Estimates, from a fitted model

Columns: ML-estimated formation energy [eV/atom]; ML-estimated highest zone-center phonon frequency [cm⁻¹]; ML-estimated volume per atom [Å³]
Al1 B1 Se1 | -0.55 844 16.27
Au4 Sr3 | -0.72 142 26.9
Bi2 Ge2 S5 | -0.38 324 23.7
Ni1 O5 S2 | -1.30 1167 13.00
Cu1 Sb3 | 0.00 193 27.7
Ag1 N1 Te1 | 0.45 773 21.0
Na8SiS6 (Pna21) | -1.29 499 22.0
C1 Rb2 S3 | -0.85 1173 29.0
vanadium monoantimonide (P2_1/c) | -0.22 255 18.89
Si1 Te6 Tl8 | -0.28 264 32.3
Fe1 K1 O1 | -1.25 575 19.39
S6 Sr1 | -0.68 498 24.7
O6 Sc1 Yb3 | -3.83 665 13.41
PtCu2 | -0.12 241 12.94
Fe3 Te7 | -0.16 265 22.4
O4 P1 Zn2 (P4_122) | -2.21 1064 12.22